Estimated by a model fitted to DFT

## Cmcm YGe3(010) on I41/amd In2S3(001)
ML-estimated r²SCAN+rVV10 results
remark: this method failed a lab check: work of separation
work of separation: 2.13 J/m²

## Fm-3m ZrO2(110) on Imma Zn2SnO4(100) [spinel (110)]
ML-estimated r²SCAN+rVV10 results
work of separation: 1.92 J/m²

## MAX-phase Ti2AlN(0001) covered by tetragonal TiGa3(001)
ML-estimated r²SCAN+rVV10 results
work of separation: 4.5 J/m²

## hexagonal Nb3Se4(10-10) covered by cubic ZrRu(110)
ML-estimated r²SCAN+rVV10 results
work of separation: 1.95 J/m²

## cubic PbS(100) covered by orthorhombic PdSe2(001)
ML-estimated r²SCAN+rVV10 results
work of separation: 0.45 J/m²

## tetragonal Y2BiO2(103) covered by fcc Cu(110)
ML-estimated r²SCAN+rVV10 results
work of separation: 1.59 J/m²

## bcc Li(110) covered by tetragonal SrGa4(103)
ML-estimated r²SCAN+rVV10 results
work of separation: 1.43 J/m²

## P63/mmc Tc(10-10) on Pm-3m Sr3SnO(100)
ML-estimated r²SCAN+rVV10 results
work of separation: 2.12 J/m²

## cubic Pr2O3(110) covered by cubic ZrMo2(110)
ML-estimated r²SCAN+rVV10 results
remark: this method failed a lab check: work of separation
work of separation: 2.22 J/m²

## trigonal Ni2In3(01-11) covered by α-Al(100)
ML-estimated r²SCAN+rVV10 results
work of separation: 1.84 J/m²

## α2-Ti3Al(0001) covered by β′-NbRu(101)
ML-estimated r²SCAN+rVV10 results
work of separation: 4.56 J/m²

## face-centered cubic Ni(111) covered by orthorhombic PtSi(011)
ML-estimated r²SCAN+rVV10 results
work of separation: 3.47 J/m²